{"formula": "orthorhombic HfRh6Fe5", "sg": "Cmmm", "xc": "ML-r²SCAN", "unscreened Drude plasma energy [eV]": 4.02}
{"formula": "La4PdIn12", "sg": "Im-3m", "xc": "ML-r²SCAN", "unscreened Drude plasma energy [eV]": 3.18}